Surrogate-model predictions

estimated r²SCAN+rVV10 run on cubic RuAl(100)/rhombohedral PdCoO₂(011̄2) interface finished: ideal work of separation = 3.1 J/m²
estimated r²SCAN+rVV10 run on I4/m Nb5Te4(110) on Cmcm ScGe(001) finished: ideal work of separation = 1.1 J/m²
estimated r²SCAN+rVV10 run on I4/mmm WSi2(001) on Pm-3m VRh3(110) finished: ideal work of separation = 5 J/m²
estimated r²SCAN+rVV10 run on Fm-3m LaTe(100) on Fm-3m Rb2O(110) (remark: this method failed a lab check: work of separation) finished: ideal work of separation = 1.2 J/m²